Predictions of a model fitted to DFT for possibly hypothetical materials (not first-principles results).

Calculations on PbTiO3/BiScO3 on AgTa0.25Nb0.75O3(001) with an ML model of a dielectric-dependent hybrid with spin–orbit coupling (remark: this method failed a lab check) yield a VBM of PbTiO₃ relative to BiScO₃ of 0.1 eV.

With ML-r2SCAN, we obtain for Na2In2SiSe6 (space group Cc) (at 300 K) an isotopically pure lattice thermal conductivity of 0.5 W m⁻¹ K⁻¹.

Calculations on the (201̄) surface of Y₃Fe₂Si₄ (space group C2/m, no. 12) with ML-r2SCAN yield a surface energy σ of 1.4 J m⁻².

Calculations on single-layer titanium trisulfide on a rhodium(100) electrode with ML-r2SCAN+rVV10 with HSE06 band edges (remark: this method failed a lab check) yield an n-type barrier height of 0.1 eV.

Calculations on interstitial H in ScPdSb (space group F-43m) with ML-r2SCAN with HSE06 band edges (remark: further charges may be stable) yield an acceptor level (0/-) above Ev of 0.1 eV.

Calculations on single-layer germanium selenide on an iridium ditelluride electrode with ML-r2SCAN+rVV10 yield a work of separation without relaxation of 0.4 J m⁻².

With ML-r2SCAN+rVV10, we obtain for the (101) surface of Ag₂Ge₂RuS₅ (space group P2₁, no. 4) a surface energy σ of 0.6 J m⁻².

Calculations on Gd2ZnTiO6 (space group P21/c) with ML-r2SCAN and HSE06 yield an electronic dielectric constant of 4.7.

Calculations on the (101̄) surface of Sn₂GeSe₄ (space group P2₁/c, no. 14) (from the bulk band edges) with ML-r2SCAN+rVV10 yield an ionization potential (IP) of 5.2 eV.

Calculations on BaYAl₃O₇ (space group Cmm2, no. 35) with ML-r2SCAN, quasi-harmonic to first order yield a r2SCAN-calculated average linear thermal expansivity at T = 300 K of 6 10⁻⁶/K.

With ML-r2SCAN, we obtain for Ni₂SbTe₂ (space group P6₃/mmc, no. 194) an intrinsic resistivity at 300 K of 29 μΩ cm.

Calculations on amorphous niobium hafnium indium oxide (Nb₀.₆₈Hf₀.₂₁In₀.₁₁O₂.₂₈₅) with ML-r2SCAN (remark: a learned potential made the glass) yield a DC dielectric constant of 21.

With ML-r2SCAN, we obtain for a dilute Cu impurity in indium (space group P6₃/mmc, no. 194) an enthalpy of dissolution of the solute from its elemental form of 0.8 eV.

With ML-r2SCAN, we obtain for Sc₁₉Co₃₂Ni₁₉ (space group P4/mmm, no. 123) a modulus of rigidity (G) of 67 GPa.

Calculations on LiCoSbF₆ (space group P312, no. 149) with ML-r2SCAN+U yield a modulus of rigidity (G) of 24 GPa.

Calculations on chromium diphosphide on top of indium arsenide (001) with ML-r2SCAN yield an areal energy density of the interface of 1.3 J m⁻².

Calculations on single-layer molybdenum disulfide on a zinc(0001) electrode with ML-r2SCAN+rVV10 with HSE06 band edges (remark: this method failed a lab check) yield an n-type barrier height of 0.4 eV.

Calculations on the (112̄0) surface of La₂(GeN₂)₃ (space group R3̄c, no. 167) (from the bulk band edges) with ML-r2SCAN yield an ionization potential (IP) of 4.4 eV.

Calculations on amorphous Nb-P-O (cation ratio Nb:P = 52:48) with ML-r2SCAN+rVV10 (remark: a learned potential made the glass) yield a density ρ of 3.5 g/cm³.

Calculations on phosphorus on the bismuth site (P_{Bi}) in Ba₂HgBiP (space group C2/c, no. 15) (under the most favorable growth conditions for the defect) with ML-r2SCAN+rVV10 with HSE06 band edges (remark: further charges may be stable) yield an E_form (EF at midgap) of 0.3 eV.

With ML-r2SCAN, we obtain for SrPr₂PdO₅ (space group P4/mbm, no. 127) (remark: 4f levels left out) an estimated bandgap energy of 2.8 eV.

Calculations on Sr₃AlSb₃ (space group Cmce, no. 64) with ML-HSE06 yield an estimated bandgap energy of 1.0 eV.

With ML-r2SCAN, we obtain for Mo₄BP₃ (space group P6₃/mmc, no. 194) an ωp of 3.8 eV.

Calculations on the (110) surface of AgGaSe2 (space group I-42d) (from the bulk band edges) with ML-HSE06 yield an ionization potential (IP) of 6.0 eV.

With ML-r2SCAN+U, we obtain for TiW₃O₈ (space group P1, no. 1) (remark: without LO-TO splitting) a highest Γ-point phonon frequency of 802 1/cm.

With ML-r2SCAN+rVV10 with HSE06 band edges, we obtain for Pm-3m RuAl(110) on P63/mmc BN(0001) (remark: this method failed a lab check) an n-type barrier height of 2.8 eV.

Calculations on C₁₈H₂₄CuN₆O₁₀ (space group P1̄, no. 2) with ML-r2SCAN+rVV10 yield a hole effective mass of 23 m_e.

Calculations on fluorine substituting for oxygen (F_{O}) in magnesium orthosilicate (space group Imma, no. 74) with ML-r2SCAN with HSE06 band edges (remark: further charges may be stable) yield a donor level (+/0) above Ev of 6.4 eV.

With ML-r2SCAN, we obtain for Zr₃TiSn₄O₁₂ (space group P1̄, no. 2) an isotropic average of the lattice thermal conductivity tensor at 300 K without isotopic disorder (phonon Boltzmann equation, r2SCAN meta-GGA) of 2.7 W m⁻¹ K⁻¹.

With ML-r2SCAN+rVV10, we obtain for LaPdSc (space group P6₃/mmc, no. 194) an estimated bandgap energy of 0.0 eV.

With ML-r2SCAN+rVV10, we obtain for Ba₃YTe₄ (space group Cmmm, no. 65) a compression modulus of 40 GPa.

With ML-r2SCAN, we obtain for Yb₃Hf₂Mn₅B₁₆Ru₃ (space group P3m1, no. 156) an estimated bandgap energy of 0.0 eV.